# Surrogate-model predictions for possibly hypothetical materials (not first-principles results)

## TiMgY$_{2}$As$_{2}$O$_{11}$ in P2$_{1}$/c
ML-r²SCAN results
density of states effective mass of holes: 11.3 m_e

## Zr26Te27S9 in Cm
ML-r²SCAN results
DOS at E$_{F}$: 0.279 per eV per atom

## TaBiNiO$_{6}$ in P4$_{2}$nm, at T = 300 K
ML-r2SCAN+U results
κ$_{L}$,c: 8.0 W m-1 K-1

## MgZr$_{5}$ in Cmmm
ML-r²SCAN results
single-crystal elastic constant C13: 65 GPa

## Na3LiCl4 in I41/a
ML-r2SCAN+rVV10 results
electron mass m* in the basal (ab) plane: 0.42 m_e

## Mo$_{2}$HfGe$_{6}$ in C222
ML-r²SCAN results
T$_{D}$: 454 K

## Sn$_{2}$Co$_{3}$CuS$_{8}$ in Imm2
ML-r²SCAN results
magnetisation μ$_{0M}$: 0.005 T

## CrLiO$_{2}$ in R$\bar{3}$m
ML-r2SCAN+U results
vibrational contribution to the free energy at 600 K: -10 meV atom⁻¹